| formula | space group | system | theory | remark | result |
|---|---|---|---|---|---|
| a-(ZnO)0.51(WO3)0.26(GeO2)0.12(SiO2)0.11 | - | - | ML-DFT-r2SCAN | a learned potential made the glass | ε(0) 10.3 |
| a-Ge26Si21Sb8Te27S18 (at.%) | - | - | ML-r2SCAN+D3 | a learned potential made the glass | predicted band gap excluding tail states 1.27 eV |
| Al0.9375Ga0.0625P/ZnSe0.625Te0.375 on AlAs(001) | - | - | ML-HSE06+SOC | this method failed a lab check | conduction band offset of ZnSe0.625Te0.375 with respect to Al0.9375Ga0.0625P 0.47 eV |
| InZn2AsN4 | I-4, tetragonal | (102) facet | ML-r2SCAN+rVV10 | - | ionization potential (IP) 5.39 eV |
| Zn8Co | I4/mmm | - | ML-r2SCAN+rVV10 | - | predicted energy gap 0.00 eV |
| In7Ga7Sn2As6S8 | Cmmm | - | ML-DFT-HSE06 | - | predicted energy gap 0.90 eV |
| BaIrZnAl2 | P4/mmm | - | ML-r2SCAN, quasi-harmonic to first order | - | r2SCAN-calculated average linear thermal expansivity at room temperature 9.4 10⁻⁶/K |
| 4H-SiC covered by Hf0.8Nb0.2O2.1 | - | - | ML-r2SCAN with hybrid band edges | a learned potential made the glass; this method failed a lab check | conduction band offset of Hf0.8Nb0.2O2.1 with respect to 4H-SiC 0.31 eV |
| TcCu4O2 | Cmcm, orthorhombic | - | ML-r2SCAN+rVV10 | - | Drude plasma energy ħΩ_p 2.91 eV |
| BaGa2O4 (barium gallate) | Pna21, orthorhombic | - | ML-DFT-HSE06 | - | predicted energy gap 4.91 eV |
| ScNiSb(100) (F-43m) grown on BaSnO3(110) (Pm-3m), lattice match 2 | - | - | ML-r2SCAN+rVV10 with HSE06 band edges | - | valence band offset of ScNiSb with respect to BaSnO3 3.20 eV |
| Sc2S5O13 | P-1, triclinic | T = 300 K | ML-r2SCAN+rVV10 | - | κL (isotopically pure) 1.48 W/(m·K) |